Compound	Space group	System	Method	Remark	Result
KNaSmTaO5	P4/nmm	absolute temperature 300 K	ML-DFT-r2SCAN	-	isotopically pure lattice thermal conductivity 2.74 W/(m K)
Sb2SeS2(101) surface	Pnma	from the bulk band edges	ML-r²SCAN+rVV10	-	ionization energy 5.63 eV
Y5Si3 on InP(110)	-	-	ML-r²SCAN with HSE06 band edges	this method failed a lab check	electron barrier 0.19 eV
CaTi6C9(001) surface	P2/m	-	ML-DFT-r2SCAN	-	surface energy 1.04 J/m2
K2Ti4Al3CoO15	Imm2	-	ML-DFT-r2SCAN	-	hole mass 10.4 m_e
LaRh2Bi2	P4/nmm	-	ML-DFT-r2SCAN	-	predicted band gap 0.00 eV
Be7P3ON9	Pmc21	V_{P}^{0}, P-rich	ML-DFT-r2SCAN	-	defect formation energy 9.25 eV
La2VAgN	P4/mmm	v_{La}^{0}, La-rich	ML-DFT-r2SCAN	-	defect formation energy 2.42 eV